formula, symmetry, method, predicted band gap [eV]
KRbCuSI2O4, P-1, ML-r2SCAN meta-GGA, 0.99
Zr7Sn3Pb22O43, P-1, ML-r2SCAN+rVV10, 2.04
lanthanum oxide (La2O3), P3121, ML-r2SCAN meta-GGA, 4.11
cesium tantalate (CsTaO3), R-3c, ML-r2SCAN+rVV10, 3.54
MgGe2Se5, I-42d, ML-r2SCAN+rVV10, 1.74
Ca4La8Co9Rh27, R-3m, ML-r2SCAN meta-GGA, 0.00
Be2GaGeSiN5, P21, ML-r2SCAN meta-GGA, 4.50
Sc8Ta3GaPd29, C2/c, ML-r2SCAN meta-GGA, 0.00
YHg3, P63/mmc, ML-r2SCAN meta-GGA, 0.00
LiBaLaWO6, R3, ML-r2SCAN meta-GGA, 3.65
AsPS4, C2, ML-r2SCAN+rVV10, 2.01
Ca2Y3Zn2In3Ag6, Pm, ML-r2SCAN meta-GGA, 0.00
PuMnPt2H8, P-3, ML-r2SCAN meta-GGA, 0.00
ThBiTeOs2Pd6, P4/mmm, ML-r2SCAN meta-GGA, 0.00
Cs2Zr9Sc9N20, C2, ML-r2SCAN meta-GGA, 0.00
K2InFe6Br24, C2/m, ML-r2SCAN+U+rVV10, 0.85